a (031)-oriented Ti5Pt2B8 surface (Immm) was studied in ML-r²SCAN+rVV10, where its surface energy equals 2.9 J m⁻².
ZrFeRhAl (F-43m) was studied in ML-r2SCAN, where its electronic dielectric constant equals 32.